Read every value below as a machine-learned estimate of what the stated method would give, not as a calculation or measurement. Some random noise has been added.

If you need the binding energy (isolated defects minus complex) for neutral defects for the vacancy-manganese pair (Vac$_{Ti}$–Mn$_{i}$) in anatase O$_2$Ti, estimated DFT-HSE06 gives 6.77 eV.
According to estimated DFT-HSE06, the pair binding energy (neutral pair from neutral constituents, positive = bound) for a N–Cr defect pair (N_{i}–Cr_{i}) in Ge equals 2.52 eV.
Estimated relaxed work of separation (cost per unit area of detaching the film, with the impurity on the more favourable face) for the interface between NiAl(110) and Mo<sub>5</sub>Si<sub>3</sub>(101) containing 6.7e14 atoms/cm² of chlorine (remark: not checked against measurements) (estimated DFT-r2SCAN): 0.1 J m-2.
Checked the estimated DFT-r2SCAN work of separation (relaxed, with the impurity staying on whichever surface gives the lower energy) for an overlayer of Bi(0001) on YOF(0001) with fluorine at 9.8 atoms per nm² at the buried interface (remark: not checked against measurements) and got 0.3 J m-2.
Turning to the Ru(0001)/C-terminated WC(0001) stack with carbon impurities at 7.5e14 cm⁻² between the layers (remark: this method has passed no lab check, and failed one on pairs that react), the estimated r2SCAN+rVV10 separation energy per unit area (after relaxation, impurity kept on the side that minimizes the energy) amounts to 3.3 J m-2.
Checked the estimated DFT-r2SCAN interfacial dopant segregation energy for a single lithium interstitial at the plane of contact between ScRu (relaxed from COD 1523180) and Si(111) (remark: an idealized interface) and got about -0.6 eV.
The value we adopt for the estimated DFT-r2SCAN segregation energy per atom (most stable interface position minus a position inside the semiconductor) of ruthenium at an interstitial site at the interface between LaRh<sub>3</sub> and Si(111) (remark: an idealized interface) is -2.6 eV.
The predicted solute segregation energy (energy with the dopant at its preferred interface site less that with it in the semiconductor) for an interface between BeAu and Si(111) containing the scandium interstitial (remark: an idealized interface), using estimated DFT-r2SCAN, is -1.2 eV.
When Sn at the Si position adjacent to C at the O position in alpha-quartz SiO₂ is treated with estimated DFT-HSE06, the binding energy Eb (neutral pair from neutral constituents, energy cost of separating the pair) is 0.66 eV.
Note that the estimated DFT-HSE06 E_bind (neutral pair from neutral constituents, isolated defects minus complex) for the silver-hydrogen pair (AgZr–HO) in ZrSiO4 (#141) is 2.33 eV.
